{"formula": "ScZr2Cu4Si4", "sg": "Immm, no. 71", "xc": "ML-r²SCAN", "plasma frequency ωp [eV]": 3.22}